Estimated by a model fitted to DFT

SrTiO3 (space group I4/mcm), Zn migration by the interstitial mechanism, tetragonal, charge 0 / ML-predicted r2SCAN / energy barrier for diffusion (excluding formation) 1.09 eV
zinc-blende ZnTe, Ti_i in the +4 charge state / surrogate HSE06 / migration barrier 1.59 eV
rutile SnO2, Ge_Sn substitutional defect directly beside the O-on-Sn substitution / ML-estimated HSE06 (remark: shallow levels aren't counted) / transition level above valence band (+2/+1) 0.88 eV
alpha-Al2O3 (space group R-3c), Mn_i defect adjacent to Hf occupying one Al site / ML-HSE06 / Fermi-level-dependent binding energy at mid-gap 0.01 eV
α-quartz SiO2, vacancy on the O sublattice next to the Be_Si substitutional defect / ML-estimated HSE06 / binding energy (positive if they attract) (Be_Si(-2) + v_O(0) → Be_Si–v_O(-2)) 0.26 eV
m-ZrO2, complex of substitutional C on the O site and the Cu interstitial at nearest-neighbour separation / surrogate HSE06 / E_B (neutral) 3.27 eV
wurtzite BeO, +5 state of the interstitial P atom / ML-estimated r2SCAN / energy barrier for diffusion (excluding formation) 3.54 eV
cubic BAs (space group F-43m), first-neighbour pair formed by the Li-on-B substitution and the Ni interstitial / surrogate HSE06 (remark: shallow levels aren't counted) / ε(-1/-2) measured down from the conduction band edge 0.78 eV
GaAs (space group F-43m), Ta migration by the interstitial mechanism, zinc-blende, charge +5 / surrogate r2SCAN / migration enthalpy 2.38 eV
monoclinic HfO2, complex of titanium at a hafnium site and a copper atom at an interstitial site / surrogate HSE06 / energy gain upon Ti_Hf(-1) + Cu_i(-1) → Ti_Hf–Cu_i(-2) 0.27 eV
hexagonal La2O3 (space group P-3m1), F at a site normally held by O adjacent to the Fe-on-La substitution / ML-HSE06 / binding energy (positive if they attract) (F_O(+1) + Fe_La(0) → F_O–Fe_La(+1)) 0.18 eV
fluorite CaF2, Ga interstitial with charge -1 / ML-predicted HSE06 / rate-limiting migration barrier 0.76 eV